Predictions of a model fitted to DFT (not simulated directly)

- Cr(110)/1L Bi2Se3 junction: ML-r2SCAN+rVV10 with HSE06 band edges (remark: this method failed a lab check) n-type SBH -0.47 eV
- Sb(0001)/1L HfS2 junction: ML-r2SCAN+rVV10 with HSE06 band edges (remark: this method failed a lab check) n-type SBH 0.24 eV
- VN(100)/1L HfS2 junction: ML-r2SCAN+rVV10 with HSE06 band edges (remark: this method failed a lab check) n-type SBH 0.26 eV
- monolayer InSe on ZrSiTe: ML-r2SCAN+rVV10 with HSE06 band edges (remark: this method failed a lab check) n-type SBH 0.86 eV